Source of all values: a machine-learned model estimating the named method's output, not calculations or measurements. Some random noise has been added.

In the case of the interface between NiAl (110) and Co2Si-type Ni2Si (210) containing an amount of Cl equivalent to 3/4 ML (remark: this method has passed no lab check, and failed one on pairs that react), the separation energy per unit area (after relaxation, impurity kept on the side that minimizes the energy) from ML-r2SCAN+rVV10 is about 1.19 J/m2.
The ML-r2SCAN+rVV10 functional places the work of separation for a film of Mo (110) on TaN (001) (rock salt type) with 1/4 ML of S at the interface (remark: this method has passed no lab check, and failed one on pairs that react) at 1.7 J/m2.
The film-substrate work of separation (including relaxation, with the impurity remaining on the surface where it is more stable) that ML-r2SCAN+rVV10 assigns to the Ir (111)/delafossite-type PtCoO2 (01-12) boundary decorated with 1.3e15 Zr atoms per square centimetre (remark: this method has passed no lab check, and failed one on pairs that react) is about 3.79 J/m2.
The ML-r2SCAN+rVV10 number for the work of adhesion (energy per area to part the interface into relaxed surfaces, leaving the impurity where the energy is lower) of the Cu (111)-on-pseudobrookite-type Ta3N5 (011) interface carrying 5.3 Cl atoms per square nanometre (remark: this method failed its lab check) is about 0.80 J/m2.
ML-r2SCAN+rVV10 puts the work of separation for the interface between Pd (111) and B-type pentoxide-type Ta2O5 (100) containing 8.4e14 Cl atoms per square centimetre (remark: this method failed a lab check: a work of adhesion's change between two substrates) at 0.2 J/m2.
For the impurity-modified work of separation for the Cu (001)/rutile-type SnO2 (110) boundary decorated with Ti at 7.0 atoms per nm² (remark: not checked against measurements), the ML-r2SCAN meta-GGA value is 1.1 J/m2.
